Estimates, from a fitted model

For each compound: ML-estimated direct gap [eV]; ML-estimated modulus of compression [GPa]; ML-estimated energy of formation [eV/atom]; ML-estimated total thermal conductivity [W/mK]; ML-estimated static dielectric constant ε(0)
YHSe0.85S0.15 = 2.38, 80, -1.58, 3.1, 16.3
SSb = 1.16, 27, -0.27, 1.4, 61
YTlAg2Se3 = 1.62, 45, -0.89, 0.45, 21.8
Zn0.41Mn2.59O4 = 2.23, 180, -2.03, 4.3, 12.0
Ge0.1Sn0.9P = 0.94, 56, -0.14, 12, 26.2
ClN3Na10 = 1.69, 29, -0.38, 2.8, 9.0
CsBa2SnS3.94O0.06Cl (P21/c) = 3.77, 26, -1.82, 0.64, 10.1
HoSe2Tl = 2.26, 43, -1.51, 1.1, 23.1
Ru(SiP)3 = 1.84, 130, -0.49, 11, 18.4
AsGa3In4Sb6 = 0.47, 55, -0.18, 3.5, 16.5
Hg2MgTe3 = 0.79, 39, -0.44, 0.79, 14.6
N2PdRb2 = 1.87, 31, -0.19, 2.2, 9.2
La1.2B0.8S3 = 2.91, 63, -1.73, 1.6, 14.9
AgSe = 0.92, 41, -0.10, 2.3, 15.9
B2Co4O9Y = 2.75, 160, -2.20, 3.4, 11.0
ZrO0.03N0.97Cl = 3.35, 47, -2.12, 7.0, 14.8
AgBiBr4 = 2.75, 21, -0.67, 0.25, 16.9
ZrGe9N13Br = 4.11, 140, -0.39, 9, 11.4
F4FeRb2 = 4.22, 44, -2.81, 1.5, 7.0
AlN3Sr3 = 1.98, 78, -1.02, 2.1, 15.1
BeIn2Se4 = 2.12, 42, -0.72, 2.6, 10.2
LiBSe2 = 3.01, 52, -0.70, 6.5, 7.9
As3NiSi3 = 1.05, 90, -0.22, 5.4, 20.4
Cd0.98Cu0.02H0.24O2 = 2.52, 90, -0.88, 2.8, 11.7
Ag2Eu3Sn2Te8 = 1.23, 32, -0.88, 0.66, 17.7
Sb1.8Bi0.2S3 = 1.58, 30, -0.28, 0.9, 83
Ga2S3TeTl2 = 1.79, 32, -0.62, 0.62, 22.1
Mg2Sn0.4Si0.6 = 1.50, 49, -0.25, 4.0, 22.0
SCu0.49Au1.47 = 2.04, 57, -0.09, 1.3, 8.5